- CdCuAgSiSe₄ in No. 82, Ni on the Cu site (Ni_Cu), Δμ at the growth limit of lowest defect ΔH_f: ML-r2SCAN with HSE06 band edges (remark: further charges may be stable) formation energy with Fermi level in mid gap 0.68 eV
- Sr₃GeO in No. 221, Sb on the Ge site (Sb_Ge), Δμ at the growth limit of lowest defect ΔH_f: ML-r2SCAN with HSE06 band edges (remark: further charges may be stable) formation energy with Fermi level in mid gap 0.10 eV
- magnesium telluride (MgTe) in No. 194, H interstitial (Hᵢ), Δμ at the growth limit of lowest defect ΔH_f: ML-r2SCAN+rVV10 with HSE06 band edges (remark: further charges may be stable) formation energy with Fermi level in mid gap 1.90 eV
- BeZnSi2As4 in I-4, Si on Be's site, in the growth that favours it most: ML-r2SCAN with HSE06 band edges (remark: further charges may be stable) formation energy with Fermi level in mid gap 1.39 eV
- Sb₈Se₃S₉ in No. 2, Rh interstitial (Rhᵢ): an ML model of the study of a defect (r2SCAN+rVV10, against HSE06's band edges) (remark: further charges may be stable) defect's formation energy in mid-gap, under the growth that favours it 1.48 eV
- CoGeTe in No. 61, Sb on the Te site (Sb_Te), Δμ at the growth limit of lowest defect ΔH_f: ML-r2SCAN with HSE06 band edges (remark: further charges may be stable) formation energy with Fermi level in mid gap 0.44 eV
- MgBeSn2P4 in I-4, Se on Sn's site, in the growth that favours it most: ML-r2SCAN with HSE06 band edges (remark: further charges may be stable) formation energy with Fermi level in mid gap 2.26 eV
- BeCdSe₂ in No. 33, Sb on the Se site (Sb_Se), Δμ at the growth limit of lowest defect ΔH_f: ML-r2SCAN with HSE06 band edges (remark: further charges may be stable) formation energy with Fermi level in mid gap 1.27 eV
- iridium disulfide (IrS₂) in No. 62, P on the S site (P_S), Δμ at the growth limit of lowest defect ΔH_f: ML-r2SCAN with HSE06 band edges (remark: further charges may be stable) formation energy with Fermi level in mid gap 0.53 eV
- VAg₃Se₃S in No. 160, H interstitial (Hᵢ), Δμ at the growth limit of lowest defect ΔH_f: ML-r2SCAN+rVV10 with HSE06 band edges (remark: further charges may be stable) formation energy with Fermi level in mid gap 1.44 eV
- strontium orthostannate (Sr₂SnO₄) in No. 138, H interstitial (Hᵢ): an ML model of the study of a defect (r2SCAN, against HSE06's band edges, with one trapped carrier's self-interaction removed) (remark: further charges may be stable) defect's formation energy in mid-gap, under the growth that favours it 0.41 eV
- NaLiB4O7 in Fdd2, Li on O's site, in the growth that favours it most: ML-r2SCAN with HSE06 band edges (remark: further charges may be stable) formation energy with Fermi level in mid gap 2.15 eV
- Zn₁₆Te₄Se₃S₉ in No. 160, S on the Zn site (S_Zn), Δμ at the growth limit of lowest defect ΔH_f: ML-r2SCAN+rVV10 with HSE06 band edges (remark: further charges may be stable) formation energy with Fermi level in mid gap 2.63 eV
- HgRh2Se4 in Fd-3m, Hg on Se's site, in the growth that favours it most: ML-r2SCAN with HSE06 band edges (remark: further charges may be stable) formation energy with Fermi level in mid gap 1.33 eV
- Ga₄As₃P in No. 215, vanadium on the Ga site, Δμ at the growth limit of lowest defect ΔH_f: ML-r2SCAN with HSE06 band edges (remark: further charges may be stable) formation energy with Fermi level in mid gap 1.51 eV
- Be3TeS2 in Fdd2, interstitial S, in the growth that favours it most: ML-r2SCAN+rVV10 with HSE06 band edges (remark: further charges may be stable) formation energy with Fermi level in mid gap 3.58 eV